Machine-learning estimates for possibly hypothetical materials:

Cu₄ZrTe₄ [I-42m] / ML-r²SCAN+rVV10 / hole effective mass 0.84 m_e